# ML estimates

With ML-HSE06 with spin–orbit coupling, we obtain for AlP0.0625Sb0.9375/GaP0.125Sb0.875 on GaSb(001) (remark: this method failed a lab check) an electron barrier from the first layer into the second of -0.52 eV.
With ML-HSE06 with spin–orbit coupling, we obtain for the Al0.9375Ga0.0625As0.5625P0.4375/Si1−xGex (x = 0.75) heterojunction, (001) orientation, at the in-plane lattice constant of GaP0.9375Sb0.0625 (remark: this method failed a lab check) an electron barrier from the first layer into the second of 0.24 eV.
With ML-HSE06 with spin–orbit coupling, we obtain for the In0.375Al0.3125Ga0.3125P/germanium heterojunction, (001) orientation, at the in-plane lattice constant of GaAs (remark: this method failed a lab check) an electron barrier from the first layer into the second of -0.16 eV.
With ML-HSE06 with spin–orbit coupling, we obtain for the InxGa1−xAs (x = 0.875)/Zn0.1875Cd0.3125Mg0.5Se heterojunction, (001) orientation, at the in-plane lattice constant of GaAs (remark: this method failed a lab check) an electron barrier from the first layer into the second of 0.66 eV.
With ML-HSE06 with spin–orbit coupling, we obtain for Hg0.5Zn0.5S/Si0.09375Ge0.78125Sn0.125 on Ge(110) (remark: this method failed a lab check) an electron barrier from the first layer into the second of 0.49 eV.
Calculations on the Al0.125Ga0.875As0.5625Sb0.4375/In0.625Al0.3125Ga0.0625As0.6875P0.3125 heterojunction, (001) orientation, at the in-plane lattice constant of In0.25Al0.75As with ML-HSE06 with spin–orbit coupling (remark: this method failed a lab check) yield an electron barrier from the first layer into the second of -0.22 eV.
Calculations on the In0.8125Ga0.1875As0.5625P0.4375/AlAs1−xPx (x = 0.375) heterojunction, (001) orientation, at the in-plane lattice constant of GaAs with ML-HSE06 with spin–orbit coupling (remark: this method failed a lab check) yield an electron barrier from the first layer into the second of 0.32 eV.
With ML-HSE06 with spin–orbit coupling, we obtain for Hg0.3125Mg0.6875S/Al0.875Ga0.125As0.375Sb0.625 on InP(001) (remark: this method failed a lab check) an electron barrier from the first layer into the second of 0.78 eV.
Calculations on Al0.9375Ga0.0625As0.75Sb0.25/In0.875Al0.125As0.25P0.75 on GaAs(110) with ML-HSE06 with spin–orbit coupling (remark: this method failed a lab check) yield an electron barrier from the first layer into the second of -0.09 eV.
With ML-HSE06 with spin–orbit coupling, we obtain for GaAs0.1875Sb0.8125/AlAs0.8125Sb0.1875 on GaAs(001) (remark: this method failed a lab check) an electron barrier from the first layer into the second of -0.18 eV.
With ML-HSE06 with spin–orbit coupling, we obtain for the InxAl1−xAs (x = 0.8125)/indium arsenide heterojunction, (001) orientation, at the in-plane lattice constant of GaSb (remark: this method failed a lab check) an electron barrier from the first layer into the second of -0.24 eV.
Calculations on the aluminum antimonide/AlxGa1−xSb (x = 0.25) heterojunction, (001) orientation, at the in-plane lattice constant of GaSb with ML-HSE06 with spin–orbit coupling (remark: this method failed a lab check) yield an electron barrier from the first layer into the second of -0.24 eV.